Estimated by a model fitted to DFT

* film of Ag2SeO4(001) on monoclinic HfZrO4(10-2) [ferroelectric hafnia (210)]: ML-r2SCAN+rVV10 work per unit area to separate the interface into two free surfaces 1.1 J/m^2
* film of Sb(0001) on RuAl(100): ML-r2SCAN+rVV10 work per unit area to separate the interface into two free surfaces 3.31 J/m^2
* Pm-3m Sc3InN(100) on P4/nmm PaAs2(001): ML-r2SCAN+rVV10 work per unit area to separate the interface into two free surfaces 1.89 J/m^2
* P4/mbm YB4(110) on Pbam Ru5Si3(010): ML-r2SCAN+rVV10 work per unit area to separate the interface into two free surfaces 4.07 J/m^2
* film of TlInSe2(100) on Sr4P2O(110): ML-r2SCAN+rVV10 work per unit area to separate the interface into two free surfaces 0.46 J/m^2
* film of AlInAs2(100) [zincblende (110)] on B6As(10-11): ML-r2SCAN+rVV10 work per unit area to separate the interface into two free surfaces 2.04 J/m^2
* R-3m Sr2NI(0001) on I-42m Ag2BaGeS4(100): ML-r2SCAN+rVV10 work per unit area to separate the interface into two free surfaces 0.64 J/m^2
* Pm-3m CuAu3(111) on Fm-3m RbBr(110): ML-r2SCAN+rVV10 (remark: this method failed a lab check: work of separation) work per unit area to separate the interface into two free surfaces 0.46 J/m^2
* film of Pt3Ge(101) on LaZn5(0001): ML-r2SCAN+rVV10 work per unit area to separate the interface into two free surfaces 3.62 J/m^2
* film of Ta2GaC(0001) on Co2FeGa(111): ML-r2SCAN+rVV10 work per unit area to separate the interface into two free surfaces 5.46 J/m^2
* Pm-3m CuAu3(111) on P-3m1 MgBr2(0001): ML-r2SCAN+rVV10 (remark: this method failed a lab check: work of separation) work per unit area to separate the interface into two free surfaces 0.32 J/m^2
* W(110) deposited on C54-type TiSi2(001): ML-r2SCAN+rVV10 (remark: this method has passed no lab check, and failed one on pairs that react) reversible work per unit area to separate the interface into two free surfaces 4.72 J/m^2
* film of WB(112) on XeF3(11-1): ML-r2SCAN+rVV10 (remark: this method failed a lab check: work of separation) work per unit area to separate the interface into two free surfaces 4.81 J/m^2
* film of Cs2HgO2(110) on tetragonal HfO2(101): ML-r2SCAN+rVV10 work per unit area to separate the interface into two free surfaces 0.88 J/m^2
* Fm-3m Co(100) on Pm-3m YPt3(111): ML-r2SCAN+rVV10 work per unit area to separate the interface into two free surfaces 3.38 J/m^2
* film of CuAu(110) on Tl2O(0001): ML-r2SCAN+rVV10 (remark: this method failed a lab check: work of separation) work per unit area to separate the interface into two free surfaces 1.06 J/m^2